ML-DFT-r2SCAN predicts that Rh₃Ta₈Zr (No. 156) has a cohesive energy per atom of 7.46 eV/atom.
ML-DFT-r2SCAN predicts that CaGe₂Mg₆ (No. 123) has a cohesive energy per atom of 2.49 eV/atom.
ML-DFT-r2SCAN gives Ir₄LaSnZn₂ (No. 123) a cohesive energy per atom of 5.18 eV/atom.
ML-r²SCAN+rVV10 gives HfTiO4 (Pc) a cohesive energy per atom of 7.43 eV/atom.